Rough figures, taken from calculations and perturbed at random

| Crystal | Symmetry | Case | Functional | Remark | Result |
|---|---|---|---|---|---|
| bixbyite In2O3 | - | Si_In-W_In complex | approximate HSE06 | - | binding energy evaluated at the conduction band's bottom -0.11 eV |
| anatase (TiO2) | - | Y_Ti-Y_Ti pair | approximate HSE06 | - | association energy for Y_Ti(0) + Y_Ti(0) → Y_Ti–Y_Ti(0) 0.05 eV |
| 2H-MoS2 | P63/mmc | single Cl atom replacing S next to O substituting for S | approximate HSE06 | - | +1/0 level, VBM-referenced 0.51 eV |
| wurtzite GaN | - | Sn occupying one Ga site paired with a single P atom replacing N at nearest-neighbour distance | approximate HSE06 | - | charge-neutral pair binding energy 0.31 eV |
| α-Al2O3 | R-3c | Mg on Al's site next to a vacancy of O | approximate HSE06 | - | charge-conserving binding energy for Mg_Al(-1) + v_O(+1) → Mg_Al–v_O(0) 1 eV |
| monoclinic HfO2 | - | substitutional W on the Hf site and a single S atom replacing O on neighbouring sites | approximate HSE06 | a level of S_O–W_Hf may be missing | complex binding energy for total charge 0 0.5 eV |
| Hf0.5Zr0.5O2 in hafnia's polar orthorhombic form, with Hf and Zr in alternate (001) planes | - | N_O-Y_Hf pair | approximate HSE06 | the host may rearrange around N_O–Y_Hf(+6); N_O–Y_Hf(+6) may not be converged; the host may rearrange around N_O–Y_Hf(+4); N_O–Y_Hf(+4) may not be converged | transition level above valence band (+6/+4) 0.82 eV |
| zinc-blende CdTe | - | Ga on the Cd site next to a Te vacancy | approximate HSE06 | - | +1/-1 ionization level above the VBM 1.54 eV |
| In0.5Ga0.5As, with In and Ga in alternate (001) planes (the real alloy is mostly random) | - | diffusing Sb interstitials carrying total charge +1 | approximate r2SCAN | The search reached its limit of time before it had tried every likely hop, so a lower path is likelier than usual | migration enthalpy (along [1 0 0]) 0.69 eV |
| α-quartz SiO2 | - | Ge on the Si sublattice as a nearest neighbour of the N-on-O substitution | approximate HSE06 | - | pair binding energy at total charge 0 0.55 eV |
| diamond cubic Si | Fd-3m | Ge_Si substitution paired with interstitial Cu | approximate HSE06 | - | binding energy (positive if they attract) (Fermi level at mid-gap) -0.31 eV |
| zinc-blende InP | - | In monovacancy adjacent to C at a site normally held by P | approximate HSE06 | C_P–v_In can rearrange into a lower defect; v_In can rearrange into a lower defect | binding energy (attraction positive) for C_P(-1) + v_In(-2) → C_P–v_In(-3) -0.34 eV |